Estimated by a model fitted to DFT

| formula | space group | system | functional | pair binding energy for neutral defects (positive if bound) [eV] |
|---|---|---|---|---|
| HfO2 (hafnium(IV) oxide) | Pca21 | (Ni_{i} + Ni_{i}) complex | ML-DFT-HSE06 | 0.52 |